Estimates, from a fitted model

Columns: ML-estimated formation enthalpy [eV per atom]; ML-estimated Debye temperature [kelvin]; ML-estimated atomic volume [Å³]; ML-estimated bulk modulus B [GPa]
molybdenum monocarbide (MoC) | -0.19, 756, 10.25, 350
SnBr$_{5}$ (No. 14) | -0.68, 106, 37.3, 7.2
TlCd$_{2}$Br$_{5}$ | -1.03, 130, 30.4, 18
Ni2CrSi | -0.37, 370, 11.47, 190
Pr$_{0.8}$La$_{4.2}$Te$_{3}$ | -1.34, 175, 32.9, 50
NH4Tb(SeO4)2 | -1.36, 297, 11.92, 39
KHg$_{3}$Br$_{5}$I$_{4}$ | -0.66, 98.1, 36.8, 13
O$_{2}$RbTb (No. 166) | -3.00, 349, 17.31, 90
Ca$_{2}$ScAlF$_{10}$ | -4.12, 466, 12.84, 73
CrH$_{2}$SO$_{5}$ | -1.58, 474, 10.09, 46
EuIn$_{6}$Sn$_{6}$IO$_{22}$ | -2.02, 419, 13.01, 180
Zr2Co3Ni8Sb6As4 | -0.45, 311, 16.12, 130
bismuth selenochloride (BiSeCl) | -0.67, 149, 27.4, 30
RbBrCl$_{2}$ | -1.22, 131, 32.2, 10
Li$_{2.75}$As$_{0.6}$Se$_{0.25}$ | -0.88, 455, 15.83, 31
LaP$_{3}$ | -0.95, 314, 21.5, 63
TeS | 0.00, 166, 27.7, 17
Cs5SiBr3F18 | -2.17, 148, 20.0, 13
SbF$_{2}$ | -2.05, 218, 17.26, 27
Hf$_{3}$Fe$_{4}$O$_{12}$ | -2.69, 494, 11.22, 190
Nd$_{2}$ZnO$_{4}$ | -3.17, 386, 14.39, 130
Ca$_{4}$Pt$_{2}$WO$_{8}$ | -2.43, 353, 13.20, 110
MgTa$_{2}$Cu | 0.03, 271, 16.85, 140
AlO | -2.82, 656, 12.22, 130
Si$_{2}$Os | -0.39, 492, 13.99, 220
K2ZnO2 | -1.60, 309, 17.80, 48
Ba$_{9}$Sn$_{3}$N$_{2}$ | -0.70, 157, 36.7, 29
In$_{0.92}$As$_{0.08}$ (No. 139) | -0.06, 124, 26.1, 41
LiYH4 | -0.58, 583, 9.44, 51
YRu$_{2}$ | -0.26, 263, 17.71, 170
Ag$_{0.0092}$Cu$_{0.9108}$Co$_{2.07}$Se$_{4}$ | -0.38, 252, 17.48, 100
SnTe$_{6}$Ag$_{8}$ | -0.17, 142, 26.1, 42